Neural-network predictions for possibly hypothetical materials (not simulated directly)

ML-PBEsol run on In2Rb2Sb2I (1 0 6) [I4/mmm, tetragonal] finished: work function Φ = 3.50 eV
ML-r2SCAN with HSE06's shift run on amorphous Sn36Se28Y21Ga15 oxide (remark: a learned potential made the glass; this method failed a lab check) finished: predicted Tauc band gap = 3.63 eV
ML-RPBE run on BiOCo (1 1 2) [I4/mmm, tetragonal] finished: RPBE adsorption energy of H = -0.19 eV
ML-RPBE run on ZnNb2 (0 0 1) [I4/mmm, tetragonal] finished: RPBE adsorption energy of N = -1.74 eV
ML-r2SCAN with HSE06 band edges run on CrB on β-Ga2O3(001) (remark: this method failed a lab check) finished: electron barrier height = 0.41 eV
ML-PBEsol run on Sc4AsS4 [I4/m, tetragonal] finished: bulk modulus B = 82 GPa
ML-r2SCAN with hybrid band edges run on amorphous TbxPr1−xO2 (x = 0.6) gate dielectric on Si (remark: a learned potential made the glass; this method failed a lab check; 4f levels left out) finished: conduction-band offset ΔE_c (barrier for electrons) = 1.69 eV
ML-r2SCAN run on Ca9HoAl17Cu4Ge6Pd3 [P-62m, hexagonal] finished: bulk modulus B = 79 GPa
ML-HSE06 run on Sb4Si2I2Br3 [C2/m, monoclinic] finished: predicted VBM–CBM gap = 1.19 eV
ML-r2SCAN run on Pa2Cd2O7 (3 3 1) [Fd-3m, cubic], from the bulk band edges finished: valence band maximum below the vacuum level = 5.65 eV
ML-RPBE run on Mn2Ni2Be [I4/mmm], (101) surface finished: DFT-RPBE OH adsorption energy = -0.85 eV
ML-r2SCAN+rVV10 with HSE06 band edges run on AlInCaS4 [Cmcm, orthorhombic], S-on-In antisite (remark: further charges may be stable) finished: trap level E_t − E_v (0/-) = 1.16 eV
ML-r2SCAN run on KCO2 [P21/c, monoclinic] (remark: without LO-TO splitting) finished: highest Γ-point phonon frequency = 1652 cm⁻¹
ML-PBE0 run on EuIF5 [Cm, monoclinic] finished: predicted VBM–CBM gap = 1.52 eV
ML-r2SCAN+rVV10 run on cubic MgAu (110) deposited on trigonal BaMg2As2 (0001) (remark: this method failed a lab check) finished: work of separation W_sep = 1.10 J/m²
ML-r2SCAN with HSE06 band edges run on Ba2Mg3F10 [C2/m], O on F's site (remark: further charges may be stable) finished: trap level E_t − E_v (+/0) = 1.75 eV
ML-r2SCAN with hybrid band edges run on amorphous Hf0.7Ti0.3O1.45N0.36 on monolayer MoSe2 (remark: a learned potential made the glass; this method failed a lab check) finished: conduction-band offset ΔE_c (barrier for electrons) = 0.98 eV
ML-r2SCAN run on RhPd3Cu2Ti16 [C2/m, monoclinic] finished: plasma frequency = 2.35 eV
ML-r2SCAN+rVV10 run on DySbAs2 [R3m, rhombohedral] (remark: 4f levels left out) finished: predicted VBM–CBM gap = 0.00 eV
ML-r2SCAN+rVV10 run on MgHg2CaSe4 [I-42m], neutral Se vacancy, Se-rich finished: energy of formation = 2.07 eV
ML-r2SCAN run on PtMgTi (0 1 1) [Cmcm, orthorhombic] finished: work function Φ = 3.67 eV
ML-r2SCAN+rVV10 with HSE06 band edges run on P21/m ZrSe3(001) on Pm-3m BaSnO3(110) finished: ΔE_v (ZrSe3 relative to BaSnO3) = 1.77 eV
ML-r2SCAN+U run on La2BaSnO6 [P21/c] finished: effective mass of electrons = 0.66 m0
ML-r2SCAN+rVV10 run on GaCuGeP3 [P2221, orthorhombic] finished: bulk modulus B = 93 GPa